ML estimates for known or invented materials

* HgMnS$_2$ in P$\bar{4}$m2, (112) face: ML-DFT-r2SCAN ionization potential 5.86 eV
* Gd$_2$W$_4$O$_{15}$ in P$\bar{1}$, (001) face: ML-DFT-r2SCAN ionization potential 8.46 eV
* GdBrH$_2$ in R$\bar{3}$m, (0001) face: ML-r2SCAN+rVV10 ionization potential 5.93 eV
* Ba$_3$Co$_2$O$_6$ in I4/mmm, (001) face: ML-r2SCAN+rVV10 ionization potential 3.07 eV
* BaCuSnO$_4$ in P4/nbm, (100) face: ML-r2SCAN+rVV10 ionization potential 5.47 eV
* Cd2SiO4 in P4122, (001) surface: ML-DFT-r2SCAN ionization potential 5.69 eV
* CaMgMn$_2$O$_6$ in P6$_3$/mmc, (10$\bar{1}$0) face: ML-r2SCAN+U ionization potential 5.65 eV
* Sb2Te3 in P21/m, (001) surface: ML-r2SCAN+rVV10 ionization potential 4.99 eV
* yttrium(III) selenide in P$\bar{3}$c1, (0001) face: ML-r2SCAN+rVV10 ionization potential 7.00 eV
* NaLiAs$_2$Se$_4$ in Imma, (110) face: ML-r2SCAN+rVV10 ionization potential 4.96 eV
* Sb$_2$C$_2$O$_7$ in C2/m, (20$\bar{1}$) face: ML-DFT-r2SCAN ionization potential 6.66 eV
* Sr$_3$Nb$_2$O$_8$ in R$\bar{3}$m, (10$\bar{1}$1) face: ML-r2SCAN+rVV10 ionization potential 5.01 eV
* Y27PN26 in Fm-3m, (311) surface: ML-r2SCAN+rVV10 ionization potential 3.06 eV
* Sr$_2$ScGaO$_5$ in Cmc2$_1$, (310) face: ML-r2SCAN+rVV10 ionization potential 4.77 eV
* Ca$_{13}$Zr$_6$O$_{18}$ in R$\bar{3}$, (01$\bar{1}$2) face: ML-DFT-r2SCAN ionization potential 2.44 eV
* C$_{42}$H$_{22}$O$_2$P$_6$S$_8$ in P$\bar{1}$, (01$\bar{1}$) face: ML-r2SCAN+rVV10 ionization potential 5.32 eV
* Li$_2$In$_2$TeS$_3$ in C2, (30$\bar{1}$) face: ML-r2SCAN+rVV10 ionization potential 5.98 eV
* Mn9Cd6Si6Ge4O40 in P-1, (013) surface: ML-DFT-r2SCAN ionization potential 5.98 eV
* HfSi$_3$SnGe$_3$O$_{16}$ in P$\bar{1}$, ($\bar{2}$21) face: ML-r2SCAN+rVV10 ionization potential 7.80 eV
* Mg$_2$HgTe$_3$ in Fdd2, (311) face: ML-DFT (LDA) ionization potential 5.73 eV
* C$_{18}$H$_{20}$N$_4$O$_8$ in P$\bar{1}$, (110) face: ML-r2SCAN+rVV10 ionization potential 5.81 eV
* perovskite gadolinium scandate, (121) face: ML-DFT-r2SCAN ionization potential 6.28 eV
* scandium vanadate in I4$_1$/a, (001) face: ML-DFT-PBEsol ionization potential 7.96 eV
* SrMg$_2$O$_4$ in P2$_1$/m, (010) face: ML-DFT-r2SCAN ionization potential 4.22 eV
* KSr2Ge3O8(OH) in P-1, (100) surface: ML-DFT-r2SCAN ionization potential 6.69 eV
* lithium arsenate in P1, (001) face: ML-r2SCAN+rVV10 ionization potential 6.76 eV
* Sc2OSe2 in C2/m, (100) surface: ML-DFT-r2SCAN ionization potential 5.92 eV
* lanthanum copper oxysulfide in P4/nmm, (112) face: ML-r2SCAN+rVV10 ionization potential 3.67 eV
* MgRuO4 in Cmcm, (010) surface: ML-r2SCAN+U ionization potential 6.93 eV
* ZnGeN2 in Pna21, (010) surface: ML-DFT-r2SCAN ionization potential 6.01 eV
* ZnTiMoO$_6$ in Pbcn, (111) face: ML-DFT-r2SCAN ionization potential 7.74 eV
* SrMgSi4Se10 in P1, (001) surface: ML-r2SCAN+rVV10 ionization potential 5.75 eV